A fitted model's guesses.

Sc2PdPtGa4 (Amm2, #38) was studied in ML-DFT-r2SCAN, where its free-carrier plasma frequency equals 4.14 eV.

PuIr3B2 (P6/mmm) was studied in ML-DFT-r2SCAN, where its free-carrier plasma frequency equals 3.09 eV.

Sr2Rh3O9 (I23, #197) was studied in ML-DFT-r2SCAN, where its free-carrier plasma frequency equals 0.79 eV.

Within ML-DFT-r2SCAN, Sc11Pd4Al9 (Cmmm, #65) is found to have a free-carrier plasma frequency of 2.65 eV.

Within ML-DFT-r2SCAN, La2NiSiN (P2_1/m, #11) is found to have a free-carrier plasma frequency of 2.49 eV.

Ra2ScSnO6 (Fm-3m) was studied in ML-DFT-r2SCAN, where its free-carrier plasma frequency equals 1.64 eV.

Within ML-DFT-r2SCAN, W6Zn2Al (Immm, #71) is found to have a free-carrier plasma frequency of 3.52 eV.

Within ML-DFT-r2SCAN, Na2Al4Ir3N3 (P4/mmm) is found to have a free-carrier plasma frequency of 4.59 eV.

Within ML-DFT-r2SCAN, Sc17Ge3Te15Se (P2/m, #10) is found to have a free-carrier plasma frequency of 2.41 eV.

Hf5Nb2V9As6C8 (C222_1, #20) was studied in ML-DFT-r2SCAN, where its free-carrier plasma frequency equals 2.11 eV.

Ru6NiPd5 (Cmmm, #65) was studied in ML-DFT-r2SCAN, where its free-carrier plasma frequency equals 4.70 eV.

Within ML-DFT-r2SCAN, Y3Cu3Si (C2/m, #12) is found to have a free-carrier plasma frequency of 2.56 eV.

Sc3RhPd (P-1, #2) was studied in ML-DFT-r2SCAN, where its free-carrier plasma frequency equals 2.58 eV.

Au3Hg2 (P4/mbm, #127) was studied in ML-DFT-r2SCAN, where its free-carrier plasma frequency equals 6.57 eV.

MnNiCr (P6_3/mmc, #194) was studied in ML-r²SCAN, from the Fermi surface, where its average plasma frequency equals 3.27 eV.

La6GeSe5 (C2/m) was studied in ML-r²SCAN+rVV10, where its free-carrier plasma frequency equals 4.02 eV.

Y3ISn3Si2 (P-62m) was studied in ML-DFT-r2SCAN, where its free-carrier plasma frequency equals 3.92 eV.

La2Pd4IrSn3 (P-4m2, #115) was studied in ML-DFT-r2SCAN, where its free-carrier plasma frequency equals 3.63 eV.

CuS2Rh3 (Imm2, #44) was studied in ML-DFT-r2SCAN, where its free-carrier plasma frequency equals 3.22 eV.

Within ML-DFT-r2SCAN, NbMoAs2S4 (Cmmm, #65) is found to have a free-carrier plasma frequency of 3.32 eV.

Sc2RuPd3 (P4/mmm, #123) was studied in ML-DFT-r2SCAN, where its free-carrier plasma frequency equals 4.14 eV.

Within ML-r²SCAN, from the Fermi surface, Ca4La6Co27Si3Rh (R-3m, #166) is found to have an average plasma frequency of 2.03 eV.

Within ML-DFT-r2SCAN, MgNi2As (Pnma, #62) is found to have a free-carrier plasma frequency of 2.78 eV.

Within ML-DFT-r2SCAN, Sc2Rh4ZnIn (P-1, #2) is found to have a free-carrier plasma frequency of 3.97 eV.

Within ML-r²SCAN+rVV10, Y3SbS (Pnma) is found to have a free-carrier plasma frequency of 1.83 eV.

Pd8SiBi2 (C2/m) was studied in ML-DFT-r2SCAN, where its free-carrier plasma frequency equals 4.23 eV.

Within ML-DFT-r2SCAN, Gd2FeSi2 (C2/m) is found to have a free-carrier plasma frequency of 1.43 eV.

Within ML-DFT-r2SCAN, Y3ScTaNb3Ga4Ge12 (P3m1, #156) is found to have a free-carrier plasma frequency of 2.42 eV.

Within ML-DFT-r2SCAN, F3Pd4P4 (C2, #5) is found to have a free-carrier plasma frequency of 2.49 eV.

Within ML-DFT-r2SCAN, Rb7EuAm7GeS32 (Amm2, #38) is found to have a free-carrier plasma frequency of 0.34 eV.

LaGeON (P4/nmm) was studied in ML-DFT-r2SCAN, where its free-carrier plasma frequency equals 2.57 eV.

Within ML-DFT-r2SCAN, Mg6Co4Cu3Ni10Sn12 (P-4m2, #115) is found to have a free-carrier plasma frequency of 3.66 eV.